ML-r2SCAN predicts that Ni3O [P-1] has a reflectance (650 nm) of 55.9 %.
ML-r2SCAN+rVV10 predicts that CuMn5Te8 [F-43m] has a reflectance (650 nm) of 34.3 %.
ML-r2SCAN predicts that HfTi2As [Cmcm] has a reflectance (650 nm) of 53.1 %.
ML-r2SCAN gives Sr3Y2Pd [Cmmm] a reflectance (650 nm) of 59.8 %.
ML-r2SCAN gives HfAg5Ga8 [I-4] a reflectance (650 nm) of 71.7 %.
ML-r2SCAN gives Sm2AlSi2Ge [C222] a reflectance (650 nm) of 56.0 %.
ML-r2SCAN+rVV10 gives RhSe5 [Cmmm] a reflectance (650 nm) of 58.7 %.
ML-r2SCAN gives BaZnIn4FeCo5 [C2/m] a reflectance (650 nm) of 56.0 %.